Machine-learning estimates for known or invented materials

| crystal | symmetry | system | method | remark | result |
|---|---|---|---|---|---|
| Ga (gallium) | P63/mmc | single iridium impurity atom | ML-r²SCAN | - | dissolution energy from the elemental solute -0.83 eV |
| film of tungsten diselenide (0001) (P63/mmc) on hafnium triselenide (101) (P21/m), coincidence cell 2 | - | - | ML-r²SCAN+rVV10 with HSE06 band edges | - | valence-band offset (WSe2 minus HfSe3) 0.24 eV |
| Cu3In2Ru | P2/m | - | ML-r²SCAN, quasi-harmonic to first order | - | average linear CTE at 300 K (r2SCAN) 15.1 10⁻⁶/K |
| Sb(0001) on LaScO3(010) (orthorhombic perovskite structure) | - | - | ML-r²SCAN+rVV10 with HSE06 band edges | - | electron Schottky barrier 2.94 eV |
| GaSiTe(0001) surface | R-3m | from the bulk band edges | ML-HSE | - | ionization potential 4.90 eV |
| Cu2Zn7(10-12) surface | P-31m | - | ML-r²SCAN | - | E_surf 0.98 J m⁻² |
| Hf15TeO32 | P1 | - | ML-G0W0 with spin-orbit coupling | - | predicted energy band gap 4.84 eV |
| La2NiGaO6 | C2/m | - | ML-r²SCAN+U | - | predicted energy band gap 0.54 eV |
| Y3ScCu4 | P4/mmm | - | ML-r²SCAN | - | E_form -0.21 eV per atom |
| bilayer of Pt2TlSe3 | - | - | ML-r²SCAN+rVV10 | this method failed a lab check | ideal work of separation 0.478 J m⁻² |
| ScZn on Ge(001) | - | - | ML-r²SCAN | - | interfacial energy -0.55 J m⁻² |
| In0.5625Ga0.4375As/GaP0.4375Sb0.5625 on InP(001) | - | - | ML-HSE06 with spin–orbit coupling | this method failed a lab check | valence-band offset (In0.5625Ga0.4375As minus GaP0.4375Sb0.5625) -0.31 eV |
| amorphous Ge12Ta8As3Se77 | - | - | ML-HSE | a learned potential made the glass | predicted E_g (without band tails) 2.19 eV |
| Dy on SiGe(001) | - | - | ML-r²SCAN | - | interfacial energy -2.53 J m⁻² |
| amorphous Al0.78Sr0.13Ti0.09O1.48 | - | - | ML-r²SCAN | a learned potential made the glass | formation energy -3.17 eV per atom |
| aluminum phosphide (001)–Sc5Si3 interface | - | - | ML-r²SCAN with HSE06 band edges | this method failed a lab check | electron Schottky barrier 0.35 eV |
| NiFeF5 | P21/c | - | ML-HSE | - | optical dielectric constant 2.52 |
| Ba2Be2ZrO6 | R-3m | - | ML-r²SCAN | - | hole mass 1.70 m₀ |
| a-DyBO3 on top of 1L-MoS2 | - | - | ML-r²SCAN with hybrid band edges | a learned potential made the glass; this method failed a lab check; 4f levels left out | CBO (barrier for electrons) 3.34 eV |
| Hf2MgMn3Ga3Ni9 | R-3m | - | ML-r²SCAN | - | modulus of elasticity in shear 56 GPa |
| Sc2Mn2In4S11 | C2221 | - | ML-r²SCAN+rVV10 | without LO-TO splitting | highest optical phonon frequency at Γ 375 cm-1 |
| amorphous S48Mo52 at 2.411 g/cm³ | - | - | ML-r²SCAN+rVV10 | a learned potential made the glass | elastic modulus 115 GPa |
| MgZn4In | F-43m | - | ML-r²SCAN | - | modulus of elasticity in shear 11.1 GPa |
| Sc3O4Cl | Cmcm | temperature: 300 | ML-r²SCAN | - | direction-averaged phonon thermal conductivity of the isotopically pure crystal at 300 K from the Boltzmann transport equation with r2SCAN 7.8 W/m-K |